Surrogate-model predictions

Crystal; Theory; Work of separation [J/m²]
hexagonal ZnO (11-20) on top of orthorhombic CsS (011); ML-predicted r²SCAN+rVV10; 0.6